A fitted model's guesses for possibly hypothetical materials (not calculations)

When a dilute N solute in Pd (Fm-3m) is calculated with ML-r2SCAN, the heat of solution from its element is 1.7 eV. We ran ML-r2SCAN on Hf29Ca22Se21S28 glass (at.%) (remark: a learned potential made the glass) and found that its static dielectric constant is 16. When Rh solute in Cu at 550 K is calculated with ML-r2SCAN, the free energy of segregation to grain boundaries is -0.1 eV. When Sn8Ge18Sb34Se40 glass (at.%) is calculated with ML-r2SCAN+rVV10 (remark: a learned potential made the glass), the density is 5.4 g/cm³. When Sb3NbO20P4 (P2_1) is calculated with ML-r2SCAN, the formation energy is -2.1 eV/atom. When ScZr4La6P7 (0001) (P6_3/mcm) is calculated with an ML model of the study of adsorption in HSE06+D4 (starting from r2SCAN+rVV10's structures), the adsorption energy of CH3 by HSE06+D4 is -0.5 eV. When the junction between InAsP (P fraction 0.25) and InGaSb (In fraction 0.5) on a (001) GaSb substrate is calculated with ML-HSE06 + spin-orbit coupling (remark: this method failed a lab check), the hole barrier from the first layer into the second is -0.8 eV. When Ge10Te68Se8S14 glass (at.%) is calculated with ML-r2SCAN+D3 (remark: a learned potential made the glass), the predicted gap without tail states is 1.0 eV. When KLuS2(10-14) (R-3m)/RbErS2(10-11) (R-3m) is calculated with ML-r2SCAN+rVV10 (remark: this method failed a lab check), the work of separation is 0.5 J/m². We ran ML-HSE06 on GaAuI4 (I-4) and found that its electronic permittivity is 4.7. We ran ML-r2SCAN+rVV10 on (In2O3)0.516(HfO2)0.438(Ga2O3)0.047 glass (remark: a learned potential made the glass) and found that its density is 7.5 g/cm³. When ZnCl2(100) (Pna2_1)/V2B3(010) (Cmcm) is calculated with ML-r2SCAN+rVV10 (remark: this method failed a lab check), the work of separation is 2.0 J/m².